Rough figures, taken from calculations and perturbed at random

hafnon (hafnium silicate), V_{O}-N_{O} by approximate HSE (remark: the host may rearrange around N_O–v_O(+6); N_O–v_O(+6) may not be converged) -> complex binding energy ((N_{O}–V_{O})^{+6} from N_{O}^{+4} + V_{O}^{+2}, isolated defects minus complex) -1.55 eV